Values estimated by a neural network for known or invented materials:

1. Sr2GeO4 in Pnma, at 300 K: ML-r²SCAN isotopically pure lattice thermal conductivity 5 W/(m K)
2. Ba₂CeO₄ in No. 55: ML-HSE electronic permittivity 3.9
3. Mo(110) deposited on Pb-ended tetragonal perovskite-structured PbTiO₃(100): ML-r2SCAN+rVV10 with HSE06 band edges electron barrier 0.7 eV
4. amorphous Hf1O1.71N0.19 on GaN: ML-r2SCAN with hybrid band edges (remark: a learned potential made the glass; this method failed a lab check) electron barrier 1.6 eV
5. NiTi2O5 in Cmcm, (010) surface: ML-r²SCAN ionization potential 6.7 eV
6. CsAlCl₄ in No. 62, (1 0 0)-oriented surface, from the bulk band edges: ML-HSE ionization potential 8.1 eV
7. a-SiO₂/a-HfO₂ heterostructure with a ternary oxide interlayer of 75 cation% Ge and 25 cation% Al: ML-r²SCAN (remark: a learned potential made the glass; this method failed a lab check; the HfO2 is largely crystalline) threshold shift 0.02 V
8. Cu₂AgPtF₁₀ in No. 59, at T = 300 K: ML-r²SCAN isotopically pure lattice thermal conductivity 1.8 W/(m K)
9. TaS₂–monolayer BiOBr interface: ML-r2SCAN+rVV10 unrelaxed work of separation 0.2 J/m²
10. solid solution of niobium in titanium at a temperature of 550 K: ML-r²SCAN free energy of segregation to grain boundaries -0.3 eV
11. amorphous Ga₂₈In₂₀Se₃₈Si₁₄: ML-r²SCAN (remark: a learned potential made the glass) static dielectric constant 20
12. Sm₂GeB₂O₈ in No. 60, (0 1 0)-oriented surface: ML-r²SCAN surface energy 1.1 J/m2
13. SrCuTaS₄ in No. 1: ML-r2SCAN+rVV10 and PBEsol static dielectric constant 10
14. Pb₃SeIr₄O₁₄ in No. 166, neutral missing O atom (V_O), O-rich regime: ML-r²SCAN formation energy 0.5 eV
15. GaAlO3 in C2/c, (110) surface: ML-r²SCAN ionization potential 7.4 eV
16. In0.4375Ga0.5625Sb/In0.375Al0.625Sb on In0.125Ga0.875As(001): ML-HSE06+SOC (remark: this method failed a lab check) electron barrier from the first layer into the second 0.1 eV
17. NiGe/c-BN(110) stack: ML-r²SCAN interface energy 3.9 J/m²
18. Tb₂Ni₂O₇ in No. 227, missing Ni atom (V_Ni): ML-DD-RSH-CAM (remark: further charges may be stable; 4f levels left out) transition level above valence band (+1/0) 1.3 eV
19. CaB₅O₇F₃ in No. 36, at T = 300 K: ML-r²SCAN isotopically pure lattice thermal conductivity 2.0 W/(m K)
20. YCu₅/ZnO(0001̄) stack: ML-r2SCAN with HSE06 band edges (remark: this method failed a lab check) electron barrier 0.1 eV
21. Pt(111) deposited on TiO₂(100) (rutile type): ML-r2SCAN+rVV10 with HSE06 band edges electron barrier 0.6 eV
22. Ni₃Pd₄Cu in No. 166: ML-r²SCAN plasma frequency 5.6 eV
23. Na₃YbCl₆ in No. 146: ML-HSE estimated band gap 3.7 eV
24. Tl2CuBeScTe4 in Cm: ML-r²SCAN formation energy -0.6 eV/atom